A fitted model's guesses for real and hypothetical materials (not calculations).

rhombohedral Al7In2As9 (R-3) by ML-r2SCAN+rVV10 => mean lattice thermal conductivity with one isotope of each element at 300 K by the Boltzmann equation in r2SCAN 16.6 W/(m K)